Estimates, from a fitted model

compound | ML-estimated bandgap [eV]
NaAs | 1.11
ZnAg<sub>2</sub>GeTe<sub>4</sub> | 0.80
Cr<sub>0.13</sub>Sb<sub>1.87</sub>Te<sub>3</sub> | 0.25
Cs2Hf3(SbSe5)2 | 1.25
BaLi<sub>2</sub>Se<sub>2</sub> | 3.31
RbAuI<sub>2.76</sub>F<sub>0.24</sub> | 1.08
Ba0.2OSr0.8 (Fm-3m) | 4.93
SnOS (P-3m1, #164) | 2.51
TlP<sub>2</sub>S<sub>6</sub>F | 2.50
RbAl0.2La0.8S2 | 3.48
Nd<sub>4</sub>S<sub>3</sub>O<sub>4</sub> | 2.65
TlSmTe<sub>2</sub> (R-3m, #166) | 0.93
Ca<sub>3.3</sub>Er<sub>0.7</sub>Bi<sub>3</sub> | 0.29
PrMgAgSb<sub>2</sub> | 0.35
BaNa<sub>0.2</sub>K<sub>0.8</sub>H<sub>3</sub>Pd | 2.38
TmZn<sub>2</sub>Ag<sub>5</sub>S<sub>6</sub> | 1.77